Estimates for ideal, clean interfaces

surrogate r2SCAN+rVV10 gives a rhombohedral Bi2Te3(0001)/hexagonal WS2(0001) junction an interface separation energy of 0.27 J/m2.
surrogate r2SCAN+rVV10 gives P-6m2 WN(0001) on Pm-3m KHgF3(110) (remark: this method failed a lab check: work of separation) an interface separation energy of 2.44 J/m2.
surrogate r2SCAN+rVV10 gives LiAlO2(100) covered by Pt3Sn(111) (remark: this method failed a lab check: a work of adhesion's change between two substrates) a work of interfacial separation per unit area of 0.68 J/m2.
surrogate r2SCAN+rVV10 predicts that a cubic MgPd(110)/tetragonal IrO2(100) junction has an interface separation energy of 3.36 J/m2.
surrogate r2SCAN+rVV10 predicts that Pm-3m TmMg(110) on I4/mcm Hf2Ge(101) has an interface separation energy of 2.57 J/m2.
surrogate r2SCAN+rVV10 predicts that R-3m KPrS2(10-14) on I-42d ZnSnSb2(110) has an interface separation energy of 0.47 J/m2.
surrogate r2SCAN+rVV10 gives F-43m AlP(111)A on R-3m KHoS2(0001) an interface separation energy of 0.34 J/m2.
surrogate r2SCAN+rVV10 predicts that an orthorhombic SrSn(111)/hexagonal Hf5Ge3(10-10) junction has an interface separation energy of 2.07 J/m2.
surrogate r2SCAN+rVV10 predicts that a cubic Ge(100)/cubic K2Se(111) junction has an interface separation energy of 0.58 J/m2.
surrogate r2SCAN+rVV10 gives a tetragonal InGaAs2(100) [zincblende (110)]/tetragonal PtS(101) junction an interface separation energy of 1.17 J/m2.
surrogate r2SCAN+rVV10 gives an orthorhombic Y4C5(100)/rhombohedral Ni3S2(10-11) junction an interface separation energy of 1.74 J/m2.
surrogate r2SCAN+rVV10 gives Pm-3m Ni3Si(110) on Fm-3m AgBr(100) (remark: this method failed a lab check: work of separation) an interface separation energy of 1.63 J/m2.
surrogate r2SCAN+rVV10 gives I4/m Ti5Se4(100) on I-42d ZnSnP2(110) (remark: this method failed a lab check: work of separation) an interface separation energy of 0.69 J/m2.
surrogate r2SCAN+rVV10 gives a cubic Al(111)/cubic TiTc(111) junction an interface separation energy of 4.29 J/m2.
surrogate r2SCAN+rVV10 predicts that a cubic HfN(100)/hexagonal YSi2(10-10) junction has an interface separation energy of 1.83 J/m2.
surrogate r2SCAN+rVV10 gives a cubic Bi2Sn2O7(110)/cubic GaSb(110) junction an interface separation energy of 0.6 J/m2.
surrogate r2SCAN+rVV10 gives a cubic LaRu2(111)/orthorhombic AuSn4(010) junction an interface separation energy of 2.44 J/m2.
surrogate r2SCAN+rVV10 gives a tetragonal V3B2(110)/hexagonal AlTi4N3(0001) junction an interface separation energy of 5.78 J/m2.
surrogate r2SCAN+rVV10 gives Ta2Si(101) covered by Ce(001) (remark: this method has passed no lab check, and failed one on pairs that react) a work of interfacial separation per unit area of 3.13 J/m2.
surrogate r2SCAN+rVV10 predicts that a tetragonal Gd2BiO2(001)/hexagonal LaGa2(0001) junction has an interface separation energy of 2.51 J/m2.
surrogate r2SCAN+rVV10 gives a cubic Ta(100)/cubic YbIn(100) junction an interface separation energy of 3.09 J/m2.
surrogate r2SCAN+rVV10 predicts that a cubic YPt3(100)/tetragonal Ba2Nb5O9(001) junction has an interface separation energy of 2.58 J/m2.
surrogate r2SCAN+rVV10 predicts that a trigonal Te(10-10)/tetragonal AgAlS2(101) junction has an interface separation energy of 0.45 J/m2.
surrogate r2SCAN+rVV10 gives a rhombohedral NaInSe2(10-14)/cubic SrCl2(110) junction an interface separation energy of 0.38 J/m2.
surrogate r2SCAN+rVV10 gives an orthorhombic Ir3Si4(100)/tetragonal CaHBr(001) junction (remark: this method failed a lab check: work of separation) an interface separation energy of 0.29 J/m2.
surrogate r2SCAN+rVV10 predicts that a tetragonal NbGa3(112)/cubic ScB12(100) junction has an interface separation energy of 3.23 J/m2.
surrogate r2SCAN+rVV10 gives Cmcm Pd3S(110) on P212121 KAs(001) (remark: this method failed a lab check: work of separation) an interface separation energy of 1.2 J/m2.
surrogate r2SCAN+rVV10 gives a cubic Bi2Ru2O7(111)/hexagonal Os(0001) junction an interface separation energy of 2.86 J/m2.
surrogate r2SCAN+rVV10 gives a hexagonal La(0001)/cubic MgPd(110) junction an interface separation energy of 2.19 J/m2.
surrogate r2SCAN+rVV10 predicts that MgTiO3(10−14) covered by La(001) (remark: this method failed a lab check: a work of adhesion's change between two substrates) has a work of interfacial separation per unit area of 1.22 J/m2.
surrogate r2SCAN+rVV10 predicts that a hexagonal PtSb(10-11)/hexagonal LiO(10-10) junction (remark: this method failed a lab check: work of separation) has an interface separation energy of 0.63 J/m2.
surrogate r2SCAN+rVV10 gives a cubic TiW(111) [bcc (111)]/hexagonal Ti5Si3(0001) junction an interface separation energy of 5.13 J/m2.